Compound & Method & Remark & Electron barrier [eV] \\
\hline
LaZn contact on O-terminated diamond (111) & ML-r2SCAN with HSE06 band edges & this method failed a lab check & 4.35 \\
HfSi2 contact on β-Ga2O3 (001) & ML-r2SCAN with HSE06 band edges & this method failed a lab check & -0.05 \\
GdB6 contact on AlN (000-1) & ML-r2SCAN with HSE06 band edges & this method failed a lab check; 4f levels left out & 2.56 \\
ZrRu contact on InAlAs2 (001) & ML-r2SCAN with HSE06 band edges & this method failed a lab check & 0.46 \\
ZrW2 contact on AlN (000-1) & ML-r2SCAN with HSE06 band edges & this method failed a lab check & 1.10 \\
ZrIr2 contact on AlGaSb2 (001) & ML-r2SCAN with HSE06 band edges & this method failed a lab check & 0.47 \\
Sn4As3 contact on diamond (110) & ML-r2SCAN with HSE06 band edges & this method failed a lab check & 4.14 \\
VIr3 contact on Si (100), with Sc segregation & ML-r2SCAN with HSE06 band edges & this method failed a lab check & 0.58 \\
YRh2 contact on AlGaN2 (10-10) & ML-r2SCAN with HSE06 band edges & this method failed a lab check & 2.34 \\
ZrSi2 contact on GaN (0001) & ML-r2SCAN with HSE06 band edges & this method failed a lab check & 0.53 \\
TiCu2Al contact on ZnO (000-1) & ML-r2SCAN with HSE06 band edges & this method failed a lab check & 0.21 \\
YTe contact on ZnTe (110) & ML-r2SCAN with HSE06 band edges & this method failed a lab check & 0.92 \\